Estimated by a model fitted to DFT

ML-estimated r2SCAN+rVV10 predicts that CuAu (101) on a Ta-terminated 211 MAX-structured Ta2AlC (0001) substrate (remark: this method has passed no lab check, and failed one on pairs that react) has a work of separation of 3.93 J m-2.